Neural-network predictions for possibly hypothetical materials

[ML-DFT (r2SCAN)] CaAgZn₁₁ (C2/m): volume per atom = 15.8 A^3/atom
[ML-DFT (r2SCAN)] RaLaMgRuO₆ (I4̄): mh* (∥ c) = 4.7 m_0
[ML-r2SCAN shifted to the HSE06 gap] Rb5PrO6 (C2/m): long-wavelength refractive index = 1.74
[ML-r2SCAN+U] MoVP₂O₇ (C2), at 300 K: Wigner coherence term as a percentage of total κL = 5.6
[ML-r2SCAN+rVV10] C₂₀H₁₈I₄N₄O₂ (P1̄): ΔHf (incl. SOC) = -0.04 eV/atom
[ML-DFT (r2SCAN)] Sm₃BiO₆ (Cmc2₁) (remark: 4f levels left out): estimated SOC-corrected band gap = 2.11 eV
[ML-DFT (r2SCAN)] ScZrIn₁₀ (Pmmm): density = 7.38 g/cm³
[ML-r2SCAN+U] FeRuS₂Br₂O₆ (P2₁2₁2₁), at 300 K: κph with boundary scattering for 100 nm grains = 0.86 W/(m·K)
[ML-DFT (r2SCAN)] Cu₄Zn₅Ga (C2/m): imaginary part of the dielectric constant due to interband transitions at 2 eV = 14.4
[ML-r2SCAN shifted to the HSE06 gap] NaSrUN₃ (P2₁/m): direct absorption coefficient at 589 nm = 0.0 per μm
[ML-DFT (r2SCAN)] Nb₂Ru₅B₂Cr (P4/mbm): 450 nm reflectance = 58.2 %
[ML-DFT (r2SCAN)] PtCrGeO6 (P42nm): cv at 298 K = 0.376 J/(g K)
[ML-DFT (r2SCAN)] YbIr5 (P6/mmm): imaginary part of the dielectric constant due to interband transitions at 1 eV = 63
[ML-r2SCAN with spin–orbit coupling] Sr₂PdMoO₆ (C2/m): r2SCAN+SOC band gap = 1.11 eV
[ML-r2SCAN with HSE06 band edges] MgHg2Te3 (Cc), F on Te's site, in the growth that favours it most (remark: further charges may be stable): formation energy at the VBM for charge state -1 = 2.62 eV
[ML-DFT (r2SCAN)] Ti₆TaAl₅ (Cmmm): g(EF) = 0.76 per eV per atom
[ML-r2SCAN and PBEsol+U] GaMo4O8 (F-43m): birefringence magnitude = 0.017
[ML-hybrid DFT (HSE06)] SrCdCl4 (Pnna): birefringence magnitude = 0.024
[ML-DFT (r2SCAN)] Mg₈Ag₂Sn (C2/m): imaginary part of the dielectric constant due to interband transitions at 1.5 eV = 36.1
[ML-DFT (r2SCAN)] Mg₃WN₄ (Pmn2₁): r2SCAN Eg w/o SOC = 4.15 eV
[ML-DFT (r2SCAN)] Ba3W2O9 (R-3c): Froehlich coupling parameter of the electron polaron = 6.9
[ML-DFT (r2SCAN)] Fe6GaSi (P-4m2): bulk resistivity times mean free path along the axis where the product is largest = 11.1 ×10⁻¹⁶ Ω m²
[ML-DFT (r2SCAN)] Ag₂₀NaGe₅O₄ (F4̄3m): E_coh = 3.15 eV/atom
[ML-DFT (r2SCAN)] BaPd₉Fe₂ (I4₁/amd): unscreened free-carrier plasma energy ħω_p = 3.23 eV